Ta2In6AuN3 (P31m) | ML-r²SCAN | formation energy with spin-orbit coupling -0.50 eV/atom
Sr4ZnAg6Sn3 (Imm2) | ML-r²SCAN | formation energy with spin-orbit coupling -0.38 eV/atom
NbHfB4 (Imm2) | ML-r²SCAN | formation energy with spin-orbit coupling -0.86 eV/atom
Y2RuIr3Ge4 (Cmmm) | ML-r²SCAN | formation energy with spin-orbit coupling -0.76 eV/atom